formula; symmetry; theory; B_0 [GPa]
ruthenium platinum rhodium sulfide (RuPtRh3S8); P2/m, no. 10; ML-r2SCAN+rVV10; 135